A fitted model's guesses for real and hypothetical materials (not calculations).

With ML-HSE06, we obtain for Ag₂As₂NdSb₃Si₂ [#123] (remark: 4f levels left out) a predicted electronic band gap of 0.0 eV.

With ML-HSE06, we obtain for Al₃IrMg₄RhZn₃ [#194] a predicted electronic band gap of 0.0 eV.

With ML-HSE06, we obtain for Ac₂₄Al₂O₃₉ [#146] a predicted electronic band gap of 4.2 eV.

With ML-HSE06, we obtain for Hf3ScP2Pd6S5 [R-3m] a predicted electronic band gap of 0.0 eV.